Properties predicted by machine learning for materials that may not exist:

At the ML-r²SCAN level, tetragonal HfGaPtIn in I4₁/amd shows a bulk modulus of 135 GPa. At the ML-r²SCAN+rVV10 level, tetragonal K₂MnV₂O₇ in P4₂/mnm shows a shear modulus of 17 GPa.